# Neural-network predictions for possibly hypothetical materials (not calculations)

ML-r²SCAN run on CoHf₆P₂Se₃ (C2/m, no. 12) finished: estimated Eg = 0.0 eV